# Estimates from a network trained on simulations for real and hypothetical materials

the interface between V3Pd and AlGaN2(000-1) was studied in ML-r2SCAN with HSE06 band edges (remark: this method failed a lab check), where its electron Schottky barrier equals 1.91 eV.

the interface between ScPt and CdS(10-10) was studied in ML-r2SCAN with HSE06 band edges (remark: this method failed a lab check), where its electron Schottky barrier equals 0.01 eV.

the interface between ScRu and ZnS(001) was studied in ML-r2SCAN with HSE06 band edges (remark: this method failed a lab check), where its electron Schottky barrier equals 0.86 eV.

the interface between Zr5Si3 and Ge(110) was studied in ML-r2SCAN with HSE06 band edges (remark: this method failed a lab check), where its electron Schottky barrier equals 0.52 eV.

the interface between Ni2In3 and CdZnTe2(110) was studied in ML-r2SCAN with HSE06 band edges (remark: this method failed a lab check), where its electron Schottky barrier equals 0.65 eV.

the interface between PdSb2 and GaN(0001) was studied in ML-r2SCAN with HSE06 band edges (remark: this method failed a lab check), where its electron Schottky barrier equals 0.79 eV.

the interface between Ta2B and AlGaN2(10-10) was studied in ML-r2SCAN with HSE06 band edges (remark: this method failed a lab check), where its electron Schottky barrier equals 1.49 eV.

Within ML-r2SCAN with HSE06 band edges, the interface between Nb3Pt and diamond(110) (remark: this method failed a lab check) is found to have an electron Schottky barrier of 4.30 eV.